A fitted model's guesses for real and hypothetical materials (not calculations)

* monoclinic Tm3CoSi3 (C2/m), single Co ↔ Si site swap, charge: 0: ML-r²SCAN E_f (close antisite pair) 1.90 eV